Surrogate-model predictions

Compound	Functional	Remark	Work of separation [J/m²]
NbAu$_2$ (10$\bar{1}$1) [P6/mmm] covered by Sb (0001) [R$\bar{3}$m]	surrogate r²SCAN+rVV10	-	1.4
Ta$_2$Ni (110) [I4/mcm] covered by TiB$_2$ (10$\bar{1}$1) [P6/mmm]	surrogate r²SCAN+rVV10	-	5.1
ZnSe (110) [F$\bar{4}$3m] covered by ZrPtGe (100) [Pnma]	surrogate r²SCAN+rVV10	this method failed a lab check: work of separation	2
GaN (10$\bar{1}$0) [P6$_3$mc] covered by CaIn$_2$P$_2$ (0001) [P6$_3$/mmc]	surrogate r²SCAN+rVV10	-	1.5
BaTiO$_3$ (11$\bar{2}$0) [R3m] covered by Hf (10$\bar{1}$1) [P6$_3$/mmc]	surrogate r²SCAN+rVV10	this method failed a lab check: work of separation	2.7
Pm-3n V3Ge(111) on P-3m1 MgBe2N2(0001)	surrogate r²SCAN+rVV10	this method failed a lab check: work of separation	1.8
LiPb (10$\bar{1}$1) [R$\bar{3}$m] covered by BaMoO$_3$ (100) [Pm$\bar{3}$m]	surrogate r²SCAN+rVV10	-	1.7
Fm-3m SnTe(100) on P-3m1 MgBr2(0001)	surrogate r²SCAN+rVV10	-	0.2
PtAl (110) [P2$_1$3] covered by Co (111) [Fm$\bar{3}$m]	surrogate r²SCAN+rVV10	-	3.2
BN (110) [F$\bar{4}$3m] covered by Li$_2$CN$_2$ (100) [I4/mmm]	surrogate r²SCAN+rVV10	-	0.9
P-3m1 La2O2S(01-11) on Cmcm AgCuS(010)	surrogate r²SCAN+rVV10	-	0.8
LiAlGe (110) [F$\bar{4}$3m] covered by Co$_2$Si (100) [Pnma]	surrogate r²SCAN+rVV10	this method failed a lab check: work of separation	3
SnO (001) [P4/nmm] covered by LuRh$_2$ (100) [Fd$\bar{3}$m]	surrogate r²SCAN+rVV10	this method failed a lab check: work of separation	1.9
Bi$_2$In$_4$S$_9$ (001) [P2$_1$/m] covered by HfGe$_2$ (010) [Cmcm]	surrogate r²SCAN+rVV10	this method failed a lab check: work of separation	1.8
C (0001) [P6$_3$/mmc] covered by YIr$_2$ (111) [Fd$\bar{3}$m]	surrogate r²SCAN+rVV10	-	1.2
MoTe$_2$ (0001) [P6$_3$/mmc] covered by KAs (001) [P2$_1$2$_1$2$_1$]	surrogate r²SCAN+rVV10	-	0.4
Fm-3m GeTe(110) on F-43m LiAlGe(110)	surrogate r²SCAN+rVV10	-	1
R-3m MoB2(10-14) on P4/mmm TiAl(110)	surrogate r²SCAN+rVV10	-	3.5
YPO$_4$ (100) covered by Sc (0001)	surrogate r²SCAN+rVV10	this method failed a lab check: a work of adhesion's change between two substrates	1.5
LaOF (100) [P4/nmm] covered by TaSe$_3$ (001) [P2$_1$/m]	surrogate r²SCAN+rVV10	this method failed a lab check: work of separation	0.5
P-6m2 MoC(10-10) on P-3m1 Ni2In3(01-11)	surrogate r²SCAN+rVV10	-	2.7
AcH$_2$ (110) [Fm$\bar{3}$m] covered by TiAlN$_2$ (001) [P4/mmm] [rock salt (100)]	surrogate r²SCAN+rVV10	-	1.3
TlAgTe (001) [Pnma] covered by LiPd (0001) [P$\bar{6}$m2]	surrogate r²SCAN+rVV10	this method failed a lab check: work of separation	1.4
ZrO$_2$ (101) [P4$_2$/nmc] covered by Rh (111) [Fm$\bar{3}$m]	surrogate r²SCAN+rVV10	this method failed a lab check: work of separation	1.6